# Learned estimates of DFT results for real and hypothetical materials

ML-DFT (r2SCAN) predicts that La3Cu4Ag2 (C2/m) has a universal anisotropy of 0.5. ML-DFT (r2SCAN) gives Zn3SnN (Pm-3m) a universal anisotropy of 0.9. ML-DFT (r2SCAN) predicts that Mn4Ga11 (P-1) has a universal anisotropy of 0.6. ML-DFT (r2SCAN) predicts that SrSn2Ge2IrRh5W2 (I-4m2) has a universal anisotropy of 0.3. ML-DFT (r2SCAN) predicts that SrCa2BaPd (P4/mmm) has a universal anisotropy of 0.25. ML-r2SCAN+U predicts that CuFe2Mo3O12 (P-1) has a universal anisotropy of 1.1. ML-DFT (r2SCAN) gives Ca4DyO(BO3)3 (Cm) a universal anisotropy of 0.6. ML-DFT (r2SCAN) gives Nb4C2SbS (P-6m2) a universal anisotropy of 0.4. ML-DFT (r2SCAN) predicts that ScMgY (P-62m) has a universal anisotropy of 1.7. ML-r2SCAN+rVV10 predicts that Ba2Au2BiGe (P-6m2) has a universal anisotropy of 0.3. ML-DFT (r2SCAN) predicts that BaRuSnP (P4/nmm) has a universal anisotropy of 2.2. ML-DFT (r2SCAN) predicts that Ca2Mg3 (P4/mmm) has a universal anisotropy of 4.